Estimated by a model fitted to DFT

- film of hexagonal Nd(0001) on fluorite CaF2(111): estimated r2SCAN+rVV10 (remark: this method failed a lab check: work of separation) work of separation W_sep 0.8 J m⁻²
- Cmcm Hf3AlN(001) on Fm-3m Al(111): estimated r2SCAN+rVV10 work of separation W_sep 2.7 J m⁻²
- Mo(110)/fluorite-structured CoSi2(111) interface: estimated r2SCAN+rVV10 (remark: this method has passed no lab check, and failed one on pairs that react) work of separation W_sep 4.4 J m⁻²
- film of hexagonal Mg(10-10) on MAX-phase V2GaC(0001): estimated r2SCAN+rVV10 work of separation W_sep 2.8 J m⁻²
- film of rhombohedral Pt3Te4(0001) on orthorhombic Ru5Si3(010): estimated r2SCAN+rVV10 work of separation W_sep 1.5 J m⁻²
- TiN(001)/molybdite-structured MoO3(100) interface: estimated r2SCAN+rVV10 (remark: this method failed a lab check: a work of adhesion's change between two substrates) work of separation W_sep 1.5 J m⁻²
- film of cubic PbS(111) on cubic PbSe(100): estimated r2SCAN+rVV10 work of separation W_sep 0.3 J m⁻²
- film of hexagonal WN(10-12) on hexagonal Ta2AlC(0001): estimated r2SCAN+rVV10 work of separation W_sep 6 J m⁻²
- C2/m TaSb2(001) on R-3m RbErS2(0001): estimated r2SCAN+rVV10 (remark: this method failed a lab check: work of separation) work of separation W_sep 0.4 J m⁻²
- film of orthorhombic Ti6Ge5(010) on orthorhombic Y3Ge4(001): estimated r2SCAN+rVV10 work of separation W_sep 2 J m⁻²
- film of cubic ScB12(111) on rutile RuO2(101): estimated r2SCAN+rVV10 work of separation W_sep 3.9 J m⁻²
- film of hexagonal NbB2(10-11) on orthorhombic Pd3S(001): estimated r2SCAN+rVV10 work of separation W_sep 3 J m⁻²